Surrogate-model predictions

When P_{i} migration in bulk 2H-WS2 (neutral) is calculated with ML-estimated HSE06, the migration barrier is 0.97 eV. We ran ML-estimated r2SCAN on Mn_{i} migration in wurtzite AlN (+2 charge state) and found that its migration barrier is 1.96 eV. We ran ML-estimated HSE06 on Nb on In's site next to Ta on In's site in zinc-blende InP (F-43m) and found that its binding energy of the complex (positive means attraction) for (Nb_{In}-Ta_{In}) (q = +3) formed from Nb_{In} (q = +1) + Ta_{In} (q = +2) is -0.49 eV. We ran estimated HSE06 on the (Te_{O} + F_{i}) complex in monoclinic ZrO2 (P2_1/c) and found that its binding energy of the complex (positive means attraction) for Fermi level in the middle of the gap is 0.71 eV. When F on O's site next to interstitial O in alpha-quartz SiO2 (P3221) is calculated with surrogate HSE06, the binding energy of the complex (positive means attraction) for neutral defects is 4.67 eV. We ran ML-estimated r2SCAN on W_{i} migration in 4H-SiC (+1 charge state) and found that its migration barrier is 2.3 eV. When the (Cu_{i} + Ni_{i}) complex in sapphire (Al2O3) is calculated with ML-estimated HSE06, the binding energy of the complex (positive means attraction) for (Cu_{i}-Ni_{i}) (q = +4) formed from Cu_{i} (q = +2) + Ni_{i} (q = +2) is -1.19 eV. When the (Br_{O} + Mn_{i}) complex in rock-salt MgO is calculated with ML-estimated HSE06 (remark: shallow levels aren't counted), the (3+/4+) charge transition level above the VBM is 1.31 eV.